compound  symmetry  case  theory  result
Mg$_{2}$GeSiN$_{4}$  #82  -  ML-r²SCAN  hole mass 1.71 m_e
K2GdP2S7  C2  -  ML-r2SCAN+rVV10  hole mass 2.12 m_e
GaGe$_{2}$SbTe$_{6}$  #146  -  ML-r²SCAN  hole mass 0.57 m_e
Sr$_{2}$Hf$_{4}$TiZn$_{6}$Mo$_{3}$O$_{24}$  #225  -  ML-r²SCAN  hole mass 6.8 m_e
Ba$_{2}$Zn$_{4}$Sn$_{3}$PbO$_{14}$  #146  -  ML-r2SCAN+U  hole mass 5.0 m_e
N$_{14}$H$_{18}$  #14  -  ML-r2SCAN+rVV10  hole mass 8.0 m_e
Ba$_{2}$Sr$_{4}$Y$_{3}$Np$_{3}$O$_{18}$  #14  -  ML-r²SCAN  hole mass 19.6 m_e
C$_{7}$H$_{6}$VNO$_{2}$  #33  -  ML-r2SCAN+rVV10  hole mass 6.6 m_e
CsHBr2  I4/mcm  -  ML-r2SCAN+rVV10  hole mass 2.01 m_e
Sr$_{3}$Ti$_{5}$O$_{12}$  #15  -  ML-r2SCAN+U  hole mass 10.7 m_e
BaZr$_{2}$Cr$_{2}$RuO$_{9}$  #65  -  ML-r2SCAN+U  hole mass 3.5 m_e
BeGeBiSe$_{2}$I$_{3}$  #14  -  ML-r²SCAN  hole mass 1.48 m_e
ScZr2N3F2  Cmcm  -  ML-r²SCAN  hole mass 0.76 m_e
RbRuIO$_{6}$  #149  -  ML-r²SCAN  hole mass 5.5 m_e
Ba$_{3}$Sc$_{2}$O$_{5}$Te  #123  -  ML-r²SCAN  hole mass 0.79 m_e
PuF$_{3}$Cl  #12  -  ML-r2SCAN+rVV10  hole mass 4.6 m_e
TlCaReO5  P2  -  ML-r²SCAN  hole mass 2.99 m_e
KF  #221  -  ML-r²SCAN  hole mass 3.19 m_e
Cs2NaPuF6  Fm-3m  -  ML-r2SCAN+U  hole mass 48 m_e
Na3VO2S2  Pbca  -  ML-r²SCAN  hole mass 5.8 m_e
Sr8Sb4SeS  I-4  carriers: both  ML-HSE06 with spin-orbit coupling where it matters, averaged at 300 K  mean hole mass in HSE06 0.57 mₑ
Ba$_{4}$ZrTi$_{3}$Si$_{4}$O$_{20}$  #2  -  ML-r²SCAN  hole mass 5.4 m_e
Sr$_{3}$LiGa$_{4}$S$_{11}$  #2  -  ML-r2SCAN+rVV10  hole mass 4.5 m_e
RbMn$_{3}$CoO$_{8}$  #22  -  ML-r2SCAN+U  hole mass 5.6 m_e
CaCuBr4  C2/m  -  ML-r2SCAN+U+rVV10  hole mass 2.75 m_e
Zn$_{2}$SnB$_{2}$SeO$_{9}$  #148  -  ML-r²SCAN  hole mass 3.4 m_e
SrPr$_{2}$CuO$_{5}$  #127  -  ML-r²SCAN  hole mass 5.6 m_e
B$_{10}$H$_{8}$Hg$_{2}$N$_{6}$F$_{4}$  #15  -  ML-r2SCAN+rVV10  hole mass 0.83 m_e
Cs$_{2}$Co$_{3}$Cu$_{3}$As$_{3}$S$_{7}$  #15  -  ML-r²SCAN  hole mass 2.84 m_e
Sr$_{3}$NiIrO$_{6}$  #167  -  ML-r²SCAN  hole mass 2.79 m_e
FrVAg2F10  P21  -  ML-r²SCAN  hole mass 7.0 m_e
SbPS4  C2221  -  ML-r2SCAN+rVV10  hole mass 1.28 m_e